# Values estimated by a neural network (not simulated directly)

ML-r2SCAN+U run on Mg7Ga2O10 (P-1), (-212) facet finished: ionization potential (IP) = 5.68 eV
ML-DD-r2SCANH run on CaY2Be9SiN10 (I-42m) finished: predicted E_g = 3.83 eV
ML-r2SCAN+rVV10 with HSE06 band edges run on antimonene monolayer on a Bi(01-12) electrode (remark: this method failed a lab check) finished: n-type Schottky barrier height = 0.72 eV
ML-r2SCAN run on Ag2CdGeS4 (Pmn21), (010) surface, from the bulk band edges finished: ionization potential (IP) = 5.65 eV
ML-r2SCAN run on DyTm7Ta8C16 (R-3m) finished: elastic shear modulus = 169 GPa
ML-HSE06 run on Mg2TiNbO5N (Pbca) finished: predicted E_g = 3.86 eV
ML-r2SCAN run on gold (Au), single molybdenum impurity atom finished: solution energy relative to the elemental solute = 1.35 eV
ML-r2SCAN+rVV10 run on Mn4TlH29C28N3 (C2/c) finished: elastic shear modulus = 10.6 GPa
ML-r2SCAN+U run on LaAgGaFeO6 (Pc) finished: hole effective mass = 4.4 m_0
ML-r2SCAN run on Mg5Co (C2/m), (31-1) facet finished: surface energy = 0.82 J m-2
ML-HSE06 run on PtIrBr7 (Fddd) finished: predicted E_g = 1.79 eV
ML-r2SCAN run on zirconium (Zr) (P63/mmc), single strontium impurity atom finished: solution energy relative to the elemental solute = 1.94 eV
ML-r2SCAN run on Sc6MgCo2 (Immm) finished: formation energy = -0.10 eV per atom
ML-r2SCAN run on Se solute in Ti at 800 K finished: Gibbs energy of GB segregation = -0.57 eV
ML-r2SCAN run on TiNi/H-terminated diamond(110) Schottky junction finished: interfacial energy = 1.05 J m-2
ML-HSE06 run on ZrNF3 (C2/c) finished: predicted E_g = 5.04 eV